GaN (10-10) with a Ta3B4 overlayer / ML-r²SCAN with HSE06 band edges (remark: this method failed a lab check) / ΦBn: 0.84 eV
monoclinic W16H21ClO (#4) / ML-r²SCAN+rVV10 / estimated E_gap: 0.57 eV